Calculated results with some random noise added

[approximate HSE06 hybrid DFT] m-ZrO2, interstitial fluorine atom (remark: F_i(+1) can rearrange into a lower defect; the host may rearrange around F_i(0); F_i can rearrange into a lower defect): (1+/0) thermodynamic transition level above the valence band edge = 0.69 eV
[approximate HSE06 hybrid DFT] gallium antimonide (GaSb), vacancy–gallium defect pair (V_{Sb}–Ga_{Sb}) (remark: Ga_Sb–v_Sb(0) may not be converged; Ga_Sb–v_Sb can rearrange into a lower defect; Ga_Sb(0) may not be converged; v_Sb can rearrange into a lower defect): E_bind (p-type limit, EF = Ev, positive = bound) = 0.8 eV
[approximate r2SCAN meta-GGA] hafnium oxide (HfO2) in #29, Na_{i} diffusion, polar orthorhombic, singly positive (remark: 2 of the search's elastic bands or relaxations gave no result, which could hide a lower path): migration energy along [0 0 1] = 2.36 eV
[approximate HSE06 hybrid DFT] 4H-SiC in #186, silicon–magnesium defect pair (Si_{C}–Mg_{Si}): E_bind ((Mg_{Si}-Si_{C}) (q = -2) formed from Mg_{Si} (q = -2) + Si_{C} (q = 0), positive = bound) = -0.21 eV
[approximate HSE06 hybrid DFT] InGaZnO4 in P2/m, N on O's site next to N on O's site, an ordered alloy (remark: N_O–N_O(+3) may not be converged): (3+/2+) thermodynamic transition level above the valence band edge = 1.9 eV
[approximate HSE06 hybrid DFT] Si2N2O in #36, vacancy–vacancy defect pair (V_{O}–V_{O}): (1−/2−) thermodynamic transition level above the valence band edge = 6.51 eV
[approximate HSE06 hybrid DFT] cubic Sc2O3, zirconium–silicon defect pair (Zr_{Sc}–Si_{Sc}): E_bind ((Si_{Sc}-Zr_{Sc}) (q = +1) formed from Si_{Sc} (q = +1) + Zr_{Sc} (q = 0), positive = bound) = 0.58 eV
[approximate HSE06 hybrid DFT] rutile TiO2 in #136, fluorine–aluminum defect pair (F_{O}–Al_{Ti}) (remark: sensitive to the host's soft mode): E_bind (neutral pair from neutral constituents, positive = bound) = 3.16 eV